README: all listed values are machine-learned estimates of what the stated method would give and should not be cited as calculations or measurements. Some random noise has been added.

For a system consisting of Zn at an interstitial site held at the vacancy-dopant cluster NV in diamond-cubic Ge (Fd-3m), the surrogate HSE06 hybrid DFT attachment energy (one extra neutral interstitial joining a neutral cluster, positive if bound) is about 4.6 eV.
Surrogate HSE06 hybrid DFT predicts the association energy for neutral defects (isolated defects minus complex) for Cd on Si's site next to interstitial Mn in diamond cubic Si (Fd-3m) to be 1.9 eV.
The surrogate HSE06 hybrid DFT number for the pair binding energy for neutral pair from neutral constituents (positive if bound) of Ti on Si's site next to interstitial Na in diamond cubic Si (Fd-3m) is 1.2 eV.
Surrogate HSE06 hybrid DFT puts the binding energy (positive if they attract) (between neutral defects) for interstitial fluorine neighboring interstitial oxygen in diamond-cubic Ge (No. 227) at about 1.2 eV.
